ML-r²SCAN with HSE06 band edges predicts that an IrSi/6H-SiC(0001) stack (remark: this method failed a lab check) has a Schottky barrier height for holes of 1.41 eV.